# Properties predicted by machine learning for possibly hypothetical materials

Q: What does ML-DFT-HSE06 give for CuMnO₂ [P6₃/mmc, hexagonal]?
A: The predicted band gap is 1.8 eV.

Task: estimate the ML-DFT-HSE06 result for Ba₃SrFe₂MoO₁₀ [P222, orthorhombic].
Answer: predicted band gap 2.6 eV

Task: estimate the ML-HSE06 with spin-orbit coupling result for TlKSe [P4/nmm].
Answer: predicted band gap 1.4 eV

Task: estimate the ML-DFT-HSE06 result for K₂PaNp₂Y₆ [C2/m, monoclinic].
Answer: predicted band gap 0.0 eV

Q: What does ML-GW (G0W0@r²SCAN) give for La2Al2Se3S3 [P21]?
A: The predicted band gap is 3.7 eV.

Task: estimate the ML-DFT-HSE06 result for NiNb₄N₂O₄ [P2/m, monoclinic].
Answer: predicted band gap 0.0 eV

Q: What does ML-DFT-HSE06 give for Sc₃SiN [Cmcm, orthorhombic]?
A: The predicted band gap is 0.0 eV.

Q: What does ML-DFT-HSE06 give for CsTi2AsS10 [P63mc]?
A: The predicted band gap is 1.8 eV.

Task: estimate the ML-DFT-HSE06 result for K2Cr2CoNiF12 [C2].
Answer: predicted band gap 4.9 eV

Task: estimate the ML-DFT-HSE06 result for CuZn₂NiS₄ [I4̄2m, tetragonal].
Answer: predicted band gap 0.1 eV

Q: What does ML-G0W0 with spin-orbit coupling give for Sr2ZnSb2 [Ibam]?
A: The predicted band gap is 0.9 eV.

Q: What does ML-DFT-HSE06 give for Ga₂CN [P4̄m2, tetragonal]?
A: The predicted band gap is 0.0 eV.

Q: What does ML-DFT-HSE06 give for Li2Se2 [R-3m]?
A: The predicted band gap is 1.1 eV.

Task: estimate the ML-DFT-HSE06 result for NiSnP2 [P-3m1].
Answer: predicted band gap 0.0 eV

Q: What does ML-DFT-HSE06 give for KRb3Mg2Sn2 [R3m]?
A: The predicted band gap is 0.4 eV.

Q: What does ML-DFT-HSE06 give for Na₂Te₂O₇ [Fdd2, orthorhombic]?
A: The predicted band gap is 3.0 eV.

Task: estimate the ML-HSE06+D3 result for AuSF [P21/c].
Answer: predicted band gap 2.2 eV

Task: estimate the ML-DFT-HSE06 result for Ba₃SrZr₄O₁₂ [I4mm, tetragonal].
Answer: predicted band gap 4.8 eV

Task: estimate the ML-DFT-HSE06 result for Ti₂PtSe₂N₂O₁₂ [C2/c, monoclinic].
Answer: predicted band gap 3.0 eV

Q: What does ML-DFT-HSE06 give for Nb₂VTe₂S₄ [P3m1, trigonal]?
A: The predicted band gap is 0.0 eV.

Task: estimate the ML-DFT-HSE06 result for Eu₄Mo₃O₁₀ [P1, triclinic].
Answer: predicted band gap 0.2 eV

Q: What does ML-DFT-HSE06 give for Ag₃Ti₂O₈ [P1̄, triclinic]?
A: The predicted band gap is 1.4 eV.

Q: What does ML-DFT-HSE06 give for Cd₅Cu₁₀Hg₅Te₁₂Se₈ [I4̄2m, tetragonal]?
A: The predicted band gap is 0.0 eV.

Q: What does ML-DFT-HSE06 give for KCaUF₆ [P3̄1c, trigonal]?
A: The predicted band gap is 2.6 eV.

Q: What does ML-DD-RSH-CAM with spin-orbit coupling give for Sr2ZrTi(ScO3)4 [P-1]?
A: The predicted band gap is 6.5 eV.

Task: estimate the ML-DFT-HSE06 result for Gd₄Ga₅Si₃AgS₂₀ [R3, rhombohedral].
Answer: predicted band gap 3.1 eV

Task: estimate the ML-G0W0 with spin-orbit coupling result for Li₂ZnGeSe₄ [I4̄, tetragonal].
Answer: predicted band gap 3.3 eV

Q: What does ML-DFT-HSE06 give for Cs₂RbRhCl₆ [P1̄, triclinic]?
A: The predicted band gap is 3.3 eV.

Q: What does ML-DFT-HSE06 give for BaAu₂SnSeS₃ [P1, triclinic]?
A: The predicted band gap is 1.6 eV.

Q: What does ML-DFT-HSE06 give for KTmO₂ [C2, monoclinic] (remark: 4f levels left out)?
A: The predicted band gap is 5.5 eV.

Q: What does ML-HSE06+D3 give for Cu2BrF3 [Cmc21]?
A: The predicted band gap is 2.8 eV.

Task: estimate the ML-DFT-HSE06 result for Sr16Y3Mg3Co3Bi6O22 [R3m].
Answer: predicted band gap 0.5 eV